Predictions of a model fitted to DFT for real and hypothetical materials:

When Va_O (q = 0) in Bi2Te2O (R-3m, rhombohedral) (oxygen-rich environment) is calculated with ML-r²SCAN+rVV10, the E_f is 3.00 eV.
We ran ML-r²SCAN+rVV10 on Va_Bi (q = 0) in Si2Ge2Bi5Se5 (R-3m, rhombohedral) (bismuth-rich environment) and found that its E_f is 0.21 eV.
When a neutral Ag vacancy in Hf2AgIn3 (P4/mmm) (Ag-rich) is calculated with ML-DFT-r2SCAN, the E_f is 0.54 eV.
We ran ML-DFT-r2SCAN on a neutral N vacancy in Li2ZnHfZrN4 (P21/m) (N-rich) and found that its E_f is 3.32 eV.
We ran ML-DFT-r2SCAN on Va_Se (q = 0) in Cu4HfSe4 (P-43m, cubic) (selenium-rich environment) and found that its E_f is 3.65 eV.
We ran ML-DFT-r2SCAN on Va_C (q = 0) in HfRhC (P42/mmc, tetragonal) (carbon-rich environment) and found that its E_f is 0.57 eV.
We ran ML-r²SCAN+rVV10 on Va_Ca (q = 0) in CaCd3S4 (P-43m, cubic) (calcium-rich environment) and found that its E_f is 7.11 eV.
We ran ML-DFT-r2SCAN on a neutral O vacancy in RaLa2O6 (P-31m) (O-rich) and found that its E_f is 0.29 eV.
When a neutral O vacancy in Y4AgO7 (C2/m) (O-rich) is calculated with ML-DFT-r2SCAN, the E_f is 1.80 eV.
We ran ML-DFT-r2SCAN on Va_Zn (q = 0) in Ti4Zn2In3 (Pmmm, orthorhombic) (zinc-rich environment) and found that its E_f is 1.67 eV.
We ran ML-DFT-r2SCAN on Va_Sr (q = 0) in SrAg (Cmcm, orthorhombic) (strontium-rich environment) and found that its E_f is 1.86 eV.
We ran ML-DFT-r2SCAN on Va_Ge (q = 0) in Ge5Si3 (I4/mcm, tetragonal) (germanium-rich environment) and found that its E_f is 2.60 eV.
We ran ML-DFT-r2SCAN on Va_In (q = 0) in Hf2InN (P63/mmc, hexagonal) (indium-rich environment) and found that its E_f is 2.55 eV.
We ran ML-DFT-r2SCAN on Va_B (q = 0) in Sc3SiB5 (P-3m1, trigonal) (boron-rich environment) and found that its E_f is 2.36 eV.
We ran ML-DFT-r2SCAN on a neutral Te vacancy in CaZnTeO5 (C2/c) (Te-rich) and found that its E_f is 10.19 eV.
We ran ML-DFT-r2SCAN on Va_Ni (q = 0) in Zr5Co4Ni (Cmcm, orthorhombic) (nickel-rich environment) and found that its E_f is 1.55 eV.
We ran ML-DFT-r2SCAN on Va_Ta (q = 0) in Ta3C2As2 (P-3m1, trigonal) (tantalum-rich environment) and found that its E_f is 4.15 eV.
We ran ML-r²SCAN+rVV10 on a neutral S vacancy in K2SnS3 (Imm2) (S-rich) and found that its E_f is 1.27 eV.
We ran ML-DFT-r2SCAN on Va_O (q = 0) in W15O42(PO4)2 (R-3, rhombohedral) (oxygen-rich environment) and found that its E_f is 2.62 eV.
We ran ML-r²SCAN+rVV10 on a neutral As vacancy in NaBeAs (P4/nmm) (As-rich) and found that its E_f is 4.16 eV.
When Va_O (q = 0) in Na2Co5SiO10 (Cm, monoclinic) (oxygen-rich environment) is calculated with ML-r²SCAN+U, the E_f is 3.26 eV.
When Va_Te (q = 0) in K4Ba2MgTe5Se6 (Pnma, orthorhombic) (tellurium-rich environment) is calculated with ML-r²SCAN+rVV10, the E_f is 0.64 eV.
We ran ML-DFT-r2SCAN on Va_Ru (q = 0) in Ru2Cu5 (P63/mmc, hexagonal) (ruthenium-rich environment) and found that its E_f is 1.13 eV.
When Va_O (q = 0) in CuCl2O6 (I4/mmm, tetragonal) (oxygen-rich environment) is calculated with ML-DFT-r2SCAN, the E_f is 0.51 eV.